Output of a DFT surrogate for materials that may not exist.

Q: What does ML-r2SCAN+U shifted to the HSE06 gap give for Ba1 F6 In1 Ir1 (P-31c)?
A: The birefringence value (Δn) at λ = 589 nm is 0.041.

Q: What does ML-r2SCAN+rVV10 shifted to the HSE06 gap give for Gd1 H2 I1 O2 (P21/m)?
A: The birefringence value (Δn) at λ = 589 nm is 0.093.

Task: estimate the ML-r2SCAN+rVV10 shifted to the HSE06 gap result for Bi1 Li1 Na2 O4 (P42/mnm).
Answer: birefringence value (Δn) at λ = 589 nm 0.100

Task: estimate the ML-r2SCAN+U shifted to the HSE06 gap result for As4 O14 V3 Zn1 (P21/c).
Answer: birefringence value (Δn) at λ = 589 nm 0.164

Q: What does ML-r2SCAN shifted to the HSE06 gap give for CsAl2GaGe6O17 (C2/m)?
A: The birefringence value (Δn) at λ = 589 nm is 0.029.

Task: estimate the ML-r2SCAN+rVV10 shifted to the HSE06 gap result for Cl5 Cs1 K1 La1 (C2/c).
Answer: birefringence value (Δn) at λ = 589 nm 0.0251

Q: What does ML-r2SCAN+rVV10 shifted to the HSE06 gap give for C9H16O5Se (I4/mcm)?
A: The birefringence value (Δn) at λ = 589 nm is 0.045.

Task: estimate the ML-r2SCAN+rVV10 shifted to the HSE06 gap result for Bi1 Sb3 Se6 (P21/m).
Answer: birefringence value (Δn) at λ = 589 nm 0.84